Within ML-r2SCAN, In3GaBPt5 in P-3m1 is found to have a shear modulus of elasticity of 46.0 GPa.

the technetium iron silicide Tc2Fe3Si in #141 was studied in ML-r2SCAN, where its shear modulus of elasticity equals 87 GPa.

Within ML-r2SCAN, SrRhPtSi2 in I-4m2 is found to have a shear modulus of elasticity of 54 GPa.

Ca2Pd3P in R-3m was studied in ML-r2SCAN, where its shear modulus of elasticity equals 37.3 GPa.

the copper mercury fluoride CuHgF7 in #15 was studied in ML-r2SCAN, where its shear modulus of elasticity equals 11.8 GPa.

BeSe2O7 in #1 was studied in ML-r2SCAN+rVV10, where its shear modulus of elasticity equals 22.2 GPa.

Within ML-r2SCAN, the Y-Cu-Hg compound YCu4Hg in #216 is found to have a shear modulus of elasticity of 50 GPa.

Within ML-r2SCAN, LaGeNiP2 in #164 is found to have a shear modulus of elasticity of 45.3 GPa.

ordered LiZn1.5Hg0.5InS4 in #187 was studied in ML-r2SCAN+rVV10, where its shear modulus of elasticity equals 22.6 GPa.

CuN2 in Pa-3 was studied in ML-r2SCAN, where its shear modulus of elasticity equals 63 GPa.

Within ML-r2SCAN, LaCoGe in P-62m is found to have a shear modulus of elasticity of 37.2 GPa.

Sc3SiSe in #11 was studied in ML-r2SCAN, where its shear modulus of elasticity equals 46.8 GPa.

Within ML-r2SCAN, the gallium vanadium arsenide GaVAs in #129 is found to have a shear modulus of elasticity of 74 GPa.

Within ML-r2SCAN, Na5Mn4Ge4Pd in P4/mmm is found to have a shear modulus of elasticity of 24.1 GPa.

Hf4U2Cu6Sb12Pd3 in #12 was studied in ML-r2SCAN, where its shear modulus of elasticity equals 45.2 GPa.

Sc3Sb2Se in #164 was studied in ML-r2SCAN+rVV10, where its shear modulus of elasticity equals 47.3 GPa.

Within ML-r2SCAN, the Y-Zn-Al compound Y2Zn5Al in #63 is found to have a shear modulus of elasticity of 50 GPa.

the Sc-Sr compound ScSr2 in #164 was studied in ML-r2SCAN+D4, where its shear modulus of elasticity equals 8.7 GPa.

Within ML-r2SCAN, Mo2La2N5H in #38 is found to have a shear modulus of elasticity of 99 GPa.

Within ML-r2SCAN, Sc5MnSiB6 in Pm is found to have a shear modulus of elasticity of 115 GPa.

Within ML-PBEsol, the copper telluride CuTe5 in #12 is found to have a shear modulus of elasticity of 17.5 GPa.

Au3MoNa10RbO10 in #12 was studied in ML-r2SCAN, where its shear modulus of elasticity equals 21.5 GPa.

Within ML-r2SCAN+rVV10, the rubidium sodium tungsten oxide RbNa3WO5 in #12 is found to have a shear modulus of elasticity of 26.8 GPa.

La3AlCr2O9 in Pm was studied in ML-r2SCAN+U, where its shear modulus of elasticity equals 104 GPa.